# ML estimates for known or invented materials (not first-principles results)

[ML-DFT-r2SCAN] largely disordered Ta3Ti in contact with SiO2 (remark: a learned potential made the glass): unrelaxed interfacial separation energy per unit area = 3.15 J/m^2
[ML-DFT-r2SCAN] Co3Ca on amorphous ZrO2 (remark: a learned potential made the glass): unrelaxed interfacial separation energy per unit area = 2.62 J/m^2
[ML-DFT-r2SCAN] Sr3Ru in contact with Al2O3 (remark: a learned potential made the glass): unrelaxed interfacial separation energy per unit area = 2.28 J/m^2
[ML-DFT-r2SCAN] Ta3Fe in contact with HfO2 (remark: a learned potential made the glass): unrelaxed interfacial separation energy per unit area = 3.40 J/m^2
[ML-DFT-r2SCAN] Ta3Ca in contact with ZrO2 (remark: a learned potential made the glass): unrelaxed interfacial separation energy per unit area = 2.96 J/m^2
[ML-DFT-r2SCAN] Pt3Mo on amorphous SiO2 (remark: a learned potential made the glass): unrelaxed interfacial separation energy per unit area = 0.62 J/m^2
[ML-DFT-r2SCAN] Bi3Zr in contact with Al2O3, with 7 O/nm² at the interface (remark: a learned potential made the glass): unrelaxed interfacial separation energy per unit area = 2.65 J/m^2
[ML-DFT-r2SCAN] Ca3V in contact with Al2O3 (remark: a learned potential made the glass): unrelaxed interfacial separation energy per unit area = 2.89 J/m^2
[ML-DFT-r2SCAN] largely disordered Mo3Ca in contact with HfO2 (remark: a learned potential made the glass): unrelaxed interfacial separation energy per unit area = 3.53 J/m^2
[ML-DFT-r2SCAN] IrTi on amorphous HfSiO4 (remark: a learned potential made the glass): unrelaxed interfacial separation energy per unit area = 2.24 J/m^2
[ML-DFT-r2SCAN] TaRu in contact with HfO2 (remark: a learned potential made the glass): unrelaxed interfacial separation energy per unit area = 3.02 J/m^2
[ML-DFT-r2SCAN] AlW in contact with Al2O3 (remark: a learned potential made the glass): unrelaxed interfacial separation energy per unit area = 1.71 J/m^2
[ML-DFT-r2SCAN] Pt3Pd on amorphous ZrO2 (remark: a learned potential made the glass): unrelaxed interfacial separation energy per unit area = 1.42 J/m^2
[ML-DFT-r2SCAN] crystalline Zr3Hf in contact with Al2O3 (remark: a learned potential made the glass): unrelaxed interfacial separation energy per unit area = 3.99 J/m^2
[ML-DFT-r2SCAN] NiTc in contact with HfO2 (remark: a learned potential made the glass): unrelaxed interfacial separation energy per unit area = 2.21 J/m^2
[ML-DFT-r2SCAN] crystalline PtW on amorphous Al2O3 with 7 O/nm² between them (remark: a learned potential made the glass): unrelaxed interfacial separation energy per unit area = 1.77 J/m^2
[ML-DFT-r2SCAN] crystalline Ni3W in contact with HfO2 (remark: a learned potential made the glass): unrelaxed interfacial separation energy per unit area = 2.40 J/m^2
[ML-DFT-r2SCAN] largely disordered Al3Ru in contact with HfO2, with 4.5 O/nm² at the interface (remark: a learned potential made the glass): unrelaxed interfacial separation energy per unit area = 3.59 J/m^2
[ML-DFT-r2SCAN] crystalline Ti3AlN4 in contact with Al2O3 (remark: a learned potential made the glass): unrelaxed interfacial separation energy per unit area = 1.45 J/m^2
[ML-DFT-r2SCAN] crystalline AlMo in contact with HfO2, with 4.5 O/nm² at the interface (remark: a learned potential made the glass): unrelaxed interfacial separation energy per unit area = 2.93 J/m^2
[ML-DFT-r2SCAN] crystalline NiZn in contact with HfSiO4, with 7 O/nm² at the interface (remark: a learned potential made the glass): unrelaxed interfacial separation energy per unit area = 2.04 J/m^2
[ML-DFT-r2SCAN] BaSi on amorphous ZrO2 (remark: a learned potential made the glass): unrelaxed interfacial separation energy per unit area = 2.21 J/m^2
[ML-DFT-r2SCAN] Ga3Cu on amorphous SiO2 (remark: a learned potential made the glass): unrelaxed interfacial separation energy per unit area = 0.11 J/m^2
[ML-DFT-r2SCAN] Sr in contact with SiO2 (remark: a learned potential made the glass): unrelaxed interfacial separation energy per unit area = 3.20 J/m^2